| compound | symmetry | system | theory | remark | result |
|---|---|---|---|---|---|
| SrTi0.25Ge0.75O3/SrZrO3 on SrTiO3(001) | - | - | an ML model of a dielectric-dependent hybrid + spin-orbit coupling | this method failed a lab check | electron barrier from the first layer into the second 1.3 eV |
| Ti3Ru3As2P | P-6, No. 174 | - | ML-r2SCAN+rVV10 | - | bulk modulus 222 GPa |
| ScAlO3(100) on top of Mg3BN3(10-12) | - | - | ML-r2SCAN+rVV10 | this method failed a lab check | work of separation 1.9 J/m² |
| Sr-Ag-Sn compound Sr5Ag2Sn | I4/mcm, No. 140 | - | ML-DFT (r2SCAN) | - | energy of formation -0.4 eV per atom |
| Cu-Th-Co compound CuThCo6 | Fm-3m, No. 225 | (210) surface | ML-DFT (r2SCAN) | - | surface energy 1.7 J/m² |
| CsAl12Zn6Cd13Cu4Si4 | P4/mmm, No. 123 | - | ML-r2SCAN, quasi-harmonic to first order | - | mean linear thermal expansion at 300 K by r2SCAN 19 10⁻⁶/K |
| Rh(001) on top of ZrSiO4(100) | - | - | ML-r2SCAN+rVV10 | this method failed a lab check | work of separation 1.3 J/m² |
| sodium barium vanadium fluoride NaBaVF6 | P312, No. 149 | - | ML-r2SCAN+U and HSE06 | - | static permittivity 7 |